Properties predicted by machine learning for known or invented materials (not simulated directly):

[ML-r²SCAN+rVV10 with HSE06 band edges] HfSe2 monolayer on a Zn (0001) electrode (remark: this method failed a lab check): electron injection barrier = 0.22 eV